Machine-learning estimates, not calculations

Task: estimate the estimated r2SCAN+rVV10 result for a C15 PrMg2(110)/cubic HfW2(110) stack.
Answer: work of separation 3.41 J/m²

Q: What does estimated r2SCAN+rVV10 give for a cubic NaBr(100)/tetragonal LaCuOS(001) stack?
A: The work of separation is 0.74 J/m².

Q: What does estimated r2SCAN+rVV10 give for a fcc Ni(110)/rhombohedral KPrS2(10-14) stack (remark: this method failed a lab check: work of separation)?
A: The work of separation is 1.45 J/m².

Q: What does estimated r2SCAN+rVV10 give for a β-WP2(111)/TiSi2(010) [Fddd] stack?
A: The work of separation is 2.62 J/m².

Q: What does estimated r2SCAN+rVV10 give for PdCoO2(01−12) (delafossite structure) covered by Cr(110) (remark: this method has passed no lab check, and failed one on pairs that react)?
A: The work of separation is 3.55 J/m².

Task: estimate the estimated r2SCAN+rVV10 result for R-3m PdCoO2(01-12) on P63/mmc Ru(10-11).
Answer: work of separation 3.32 J/m²

Task: estimate the estimated r2SCAN+rVV10 result for an orthorhombic P2O5(100)/rhombohedral SbI3(10-11) stack.
Answer: work of separation 0.18 J/m²

Task: estimate the estimated r2SCAN+rVV10 result for Fm-3m NdSb(100) on Fm-3m NaBr(100) (remark: this method failed a lab check: work of separation).
Answer: work of separation 0.27 J/m²

Task: estimate the estimated r2SCAN+rVV10 result for a cubic TaIr3(111)/cubic CaS(100) stack (remark: this method failed a lab check: work of separation).
Answer: work of separation 1.3 J/m²

Task: estimate the estimated r2SCAN+rVV10 result for a fcc Pt(111)/orthorhombic Rb2PtS2(011) stack (remark: this method failed a lab check: work of separation).
Answer: work of separation 0.99 J/m²

Task: estimate the estimated r2SCAN+rVV10 result for a cubic Pd3Sn(111)/cubic SrTl(110) stack.
Answer: work of separation 2.06 J/m²

Q: What does estimated r2SCAN+rVV10 give for P213 RuSi(100) on I4/mmm Ba2ZrO4(001)?
A: The work of separation is 1.15 J/m².

Q: What does estimated r2SCAN+rVV10 give for a β-Ta2N(11-2-1)/hexagonal Tc(10-10) stack?
A: The work of separation is 5.04 J/m².

Task: estimate the estimated r2SCAN+rVV10 result for P-3m1 HfSe2(0001) on R-3m AgScO2(0001).
Answer: work of separation 0.87 J/m²

Task: estimate the estimated r2SCAN+rVV10 result for a cubic LaTe(100)/orthorhombic BaCl2(100) stack (remark: this method failed a lab check: work of separation).
Answer: work of separation 0.8 J/m²

Task: estimate the estimated r2SCAN+rVV10 result for Pm-3m BaNbO3(111) on Pm-3m FeCo(110).
Answer: work of separation 3.24 J/m²